These calculated values have been blurred a little, so none is exact

formula  symmetry  system  method  remark  result
cubic BN  -  Be on B's site next to a vacancy of B  approximate HSE06  Be_B–v_B can rearrange into a lower defect  binding energy (positive if they attract) (Be_B(-1) + v_B(-1) → Be_B–v_B(-2)) -0.88 eV
wurtzite AlN  -  Ge_Al-V_N pair  approximate HSE06  -  binding energy (positive if they attract) (Ge_Al(+1) + v_N(0) → Ge_Al–v_N(+1)) 1.08 eV
4H-SiC  -  single N atom replacing C in the first coordination shell of the C monovacancy  approximate HSE06  -  binding energy (positive if they attract) (Fermi level at mid-gap) -0.27 eV
diamond  -  Be substituting for C in the first coordination shell of the C_i defect  approximate HSE06  Be_C–C_i(+2) has rearranged away from the named sites  binding energy (positive if they attract) (Fermi level at the valence band's top) 10.78 eV
zinc-blende InP  -  N on P's site next to Si on In's site  approximate HSE06  -  binding energy when E_F lies at mid-gap 0.04 eV
zircon, ZrSiO4  -  N_O substitutional defect adjacent to Al at a site normally held by Si  approximate HSE06  the host may rearrange around N_O(+4)  binding energy (positive if they attract) (Al_Si(-1) + N_O(+4) → Al_Si–N_O(+3)) 3.83 eV
beta-Si3N4  -  complex of aluminum on the silicon site and hafnium replacing a silicon atom  approximate HSE06  some electrons of Al_Si–Hf_Si(-2) may be the host's own  pair binding energy at total charge -2 -0.58 eV
diamond cubic Si  Fd-3m  C at an interstitial site directly beside the N-on-Si substitution  approximate HSE06  -  E_B (neutral) 3.27 eV
Hf0.5Zr0.5O2 in hafnia's polar orthorhombic form, with Hf and Zr in alternate (001) planes  -  nitrogen substituting for oxygen beside lanthanum in place of one hafnium atom  approximate HSE06  -  binding energy for La_Hf(-1) + N_O(+3) → La_Hf–N_O(+2) 1.03 eV
monoclinic ZrO2  P21/c  N substituting for O and La at a site normally held by Zr on neighbouring sites  approximate HSE06  -  energy gain upon La_Zr(-1) + N_O(-1) → La_Zr–N_O(-2) -0.12 eV
monoclinic HfO2  P21/c  nearest-neighbor pair of Sr replacing a Hf atom and Sr in place of one Hf atom  approximate HSE06  the host may rearrange around Sr_Hf–Sr_Hf(0); the host may rearrange around Sr_Hf(0)  pair binding energy at total charge 0 1.27 eV
rhombohedral LaAlO3  R-3c  complex of N at an O site and a La vacancy  approximate HSE06  -  equilibrium binding energy at the valence band's top 3.17 eV